Estimates for ideal, clean interfaces

1. cubic IrP3(110) with a tetragonal TiAl(001) overlayer: surrogate r2SCAN+rVV10 (remark: this method failed a lab check: work of separation) work of interfacial separation 4.09 J m⁻²
2. P4/mmm BaNb4O6(100) on R-3m CuGaO2(01-12): surrogate r2SCAN+rVV10 (remark: this method failed a lab check: work of separation) work of interfacial separation 2.05 J m⁻²
3. R-3m SrSn2As2(0001) on Fd-3m Si(111): surrogate r2SCAN+rVV10 (remark: this method failed a lab check: work of separation) work of interfacial separation 1.29 J m⁻²
4. cubic TlBr(100) with a cubic Ge(110) overlayer: surrogate r2SCAN+rVV10 work of interfacial separation 0.3 J m⁻²
5. Pm-3n Nb3Pt(100) on Fdd2 Sr3As4(110): surrogate r2SCAN+rVV10 (remark: this method failed a lab check: work of separation) work of interfacial separation 2.78 J m⁻²
6. Cr(110) on WSi-ended W5Si3(110) (W5Si3 structure): surrogate r2SCAN+rVV10 (remark: this method has passed no lab check, and failed one on pairs that react) work of separation (WoS) 4.61 J m⁻²
7. rhombohedral Bi2GeTe4(0001) with a cubic HoHg(111) overlayer: surrogate r2SCAN+rVV10 (remark: this method failed a lab check: work of separation) work of interfacial separation 2.17 J m⁻²
8. SiO2(100) [P41212] with a cubic TaN(100) overlayer: surrogate r2SCAN+rVV10 (remark: this method failed a lab check: work of separation) work of interfacial separation 2.39 J m⁻²
9. Al(001) on Si-ended Mo3Si(110) (A15 structure): surrogate r2SCAN+rVV10 (remark: this method has passed no lab check, and failed one on pairs that react) work of separation (WoS) 2.45 J m⁻²
10. rhombohedral Ga2O3(10-11) with a hexagonal Ru7B3(10-10) overlayer: surrogate r2SCAN+rVV10 (remark: this method failed a lab check: work of separation) work of interfacial separation 2.39 J m⁻²
11. cubic VH2(110) with a tetragonal CuAu(110) overlayer: surrogate r2SCAN+rVV10 work of interfacial separation 2.37 J m⁻²
12. cubic LaRu2(111) with a hexagonal LaZn5(0001) overlayer: surrogate r2SCAN+rVV10 work of interfacial separation 2.97 J m⁻²
13. cubic NdCd(111) with a cubic MgAg(111) overlayer: surrogate r2SCAN+rVV10 work of interfacial separation 1.93 J m⁻²
14. orthorhombic InS(100) with a cubic SrF2(110) overlayer: surrogate r2SCAN+rVV10 work of interfacial separation 0.47 J m⁻²
15. cubic SrTe(100) with a cubic Na2O(111) overlayer: surrogate r2SCAN+rVV10 work of interfacial separation 0.33 J m⁻²
16. tetragonal TiAl(110) with a cubic DyH2(110) overlayer: surrogate r2SCAN+rVV10 work of interfacial separation 1.71 J m⁻²
17. I4/mcm Ir3Si(110) on Pmn21 TaIrTe4(001): surrogate r2SCAN+rVV10 work of interfacial separation 1.98 J m⁻²
18. cubic BaZrO3(100) with a tetragonal V3B2(100) overlayer: surrogate r2SCAN+rVV10 (remark: this method failed a lab check: work of separation) work of interfacial separation 2.66 J m⁻²
19. tetragonal MoSi2(101) with an orthorhombic TiGe2(010) overlayer: surrogate r2SCAN+rVV10 work of interfacial separation 2.58 J m⁻²
20. P4/mmm TiAl(101) on R-3c Ti2O3(0001): surrogate r2SCAN+rVV10 work of interfacial separation 2.34 J m⁻²
21. monoclinic TaON(100) with a rhombohedral NdAlO3(10-14) overlayer: surrogate r2SCAN+rVV10 work of interfacial separation 2 J m⁻²
22. cubic AuZn(111) with a cubic K(111) overlayer: surrogate r2SCAN+rVV10 work of interfacial separation 1.4 J m⁻²
23. cubic Au(110) with an orthorhombic HfSi2(010) overlayer: surrogate r2SCAN+rVV10 work of interfacial separation 2.96 J m⁻²
24. orthorhombic MoO3(100) with a cubic LaAlO3(100) overlayer: surrogate r2SCAN+rVV10 work of interfacial separation 1.12 J m⁻²
25. tetragonal MoSi2(110) with a hexagonal Be(0001) overlayer: surrogate r2SCAN+rVV10 work of interfacial separation 3.06 J m⁻²
26. cubic Co2MnGa(110) with a hexagonal NbN(10-11) overlayer: surrogate r2SCAN+rVV10 work of interfacial separation 3.92 J m⁻²
27. Zr(0001) on SnO2(100) (rutile structure): surrogate r2SCAN+rVV10 (remark: this method failed a lab check: a work of adhesion's change between two substrates) work of separation (WoS) 5.53 J m⁻²
28. Fd-3m LaRh2(111) on Cmcm BaPdS2(110): surrogate r2SCAN+rVV10 (remark: this method failed a lab check: work of separation) work of interfacial separation 1.66 J m⁻²
29. Fm-3m Tl2PtCl6(100) on Fm-3m Xe(100): surrogate r2SCAN+rVV10 work of interfacial separation 0.1 J m⁻²
30. trigonal Ba3MgNb2O9(11-20) with a cubic BaZrO3(110) overlayer: surrogate r2SCAN+rVV10 work of interfacial separation 2.36 J m⁻²
31. Pnma Sn2S3(101) on Cmcm La3TaO7(001): surrogate r2SCAN+rVV10 work of interfacial separation 0.63 J m⁻²
32. cubic LiGa(110) with a cubic Sc3InN(100) overlayer: surrogate r2SCAN+rVV10 work of interfacial separation 1.74 J m⁻²